Machine-learning estimates, not calculations

ML-estimated HSE06 gives the As_Ga-In_Ga complex in zinc-blende GaAs (remark: shallow levels aren't counted) a thermodynamic +2/+1 level above the valence band of 0.46 eV.